TaS$_{2}$(0001) contact on hexagonal CdSe(10$\bar{1}$0); ML-r²SCAN+rVV10 with HSE06 band edges (remark: this method failed a lab check); electron injection barrier 1.03 eV
V$_{2}$Rh$_{5}$Ge(210) surface (No. 55); ML-r²SCAN; r²SCAN ΔE$_{ads}$(H) -0.83 eV
Mo–Co–B glass (75 at.% Mo, 8 at.% Co and 17 at.% B); ML-r²SCAN (remark: a learned potential made the glass); density 9.40 g/cm^3
CaEuCu$_{3}$P$_{3}$ (No. 4); ML-r²SCAN; bulk resistivity at room temperature 51 micro-ohm cm
Rb2AgCdCl5 (Cmc21); ML-r²SCAN+rVV10; average electron effective mass 0.47 m_0
Zr6Te7Rh8Se (P-1), Br on Te's site; ML-DD-RSH-CAM (remark: further charges may be stable); (+/0) charge transition level above the VBM 1.00 eV
Co$_{2}$RuSn (No. 225), Co–Ru antisite pair, charge: 0; ML-r²SCAN; energy cost of swapping two nearby atoms 0.05 eV
Li$_{3}$CdSbO$_{5}$ (No. 2); ML-r²SCAN; E$_{form}$ -1.85 eV/atom
FePd(001) contact on CaO(100); ML-r²SCAN+rVV10 with HSE06 band edges (remark: this method failed a lab check); electron injection barrier 1.87 eV
Ca$_{3}$Ti$_{4}$Sn$_{4}$ (No. 217); ML-r²SCAN; predicted band gap E$_{g}$ 0.00 eV
Ag2HgGeTe3Se (C2/c); ML-r²SCAN+rVV10; shear elastic modulus 12.2 GPa
In$_{2}$Fe$_{3}$Cu$_{6}$PO$_{14}$ (No. 6); ML-r²SCAN+U; shear elastic modulus 48.9 GPa
P6/mmm AlB2(0001) on Cmc21 Y3GaO6(110); ML-r²SCAN+rVV10 (remark: this method failed a lab check); interface separation energy 1.34 J/m²
BaPt$_{4}$Cd$_{12}$ (No. 204); ML-r²SCAN; E$_{form}$ -0.35 eV/atom
Ta$_{2}$Mo$_{6}$Mn(01$\bar{1}$6) surface (No. 164); ML-r²SCAN; electron work function 4.20 eV
AuPb$_{2}$–ZnO(0001) interface; ML-r²SCAN with HSE06 band edges (remark: this method failed a lab check); electron injection barrier -0.45 eV